Machine-learning estimates, not calculations

Calculations on HfMo₂ (110) [Fd3̄m] on a LaGa₂ (0001) [P6/mmm] substrate with ML-estimated r²SCAN+rVV10 yield a work of separation of 3.8 J/m².
With ML-estimated r²SCAN+rVV10, we obtain for CuAu (101) on CaZrO₃ (001) (remark: this method failed a lab check: a work of adhesion's change between two substrates) a work of separation of 1 J/m².